Task: estimate the ML-r2SCAN+rVV10 shifted to the HSE06 gap result for C26H32N4O8Co (P-1).
Answer: linear absorption coefficient (direct transitions, 589 nm) 0.0 per μm

Task: estimate the ML-r²SCAN result for Ag₂GaMg (#25).
Answer: smallest principal value of unscreened ħω_p 6.92 eV

Task: estimate the ML-r²SCAN result for Pd₂PtV₄ (#166).
Answer: spectral reflectance R(λ) at 633 nm 60.3 %

Task: estimate the ML-r²SCAN result for Y6Mg12MnIr8Rh3 (Amm2).
Answer: total density of states (TDOS) at EF 0.391 per eV per atom